| Crystal | Symmetry | Case | Theory | Result |
|---|---|---|---|---|
| LiZnInGeP2S2 | P-421m | - | ML-r²SCAN | direction-averaged phonon thermal conductivity of the isotopically pure crystal at 300 K from the Boltzmann transport equation with r2SCAN 15 W/(m K) |
| KLa3F10 | Fm-3m, no. 225 | evaluated at temperature T = 300 K | ML-r²SCAN | lattice contribution to thermal conductivity in the isotopically pure limit 2.4 W/(m K) |
| Ba2BiMo2O7 | P-1, no. 2 | - | ML-r²SCAN | direction-averaged phonon thermal conductivity of the isotopically pure crystal at 300 K from the Boltzmann transport equation with r2SCAN 3.0 W/(m K) |
| LuZnPS | P1, no. 1 | - | ML-r²SCAN | direction-averaged phonon thermal conductivity of the isotopically pure crystal at 300 K from the Boltzmann transport equation with r2SCAN 4 W/(m K) |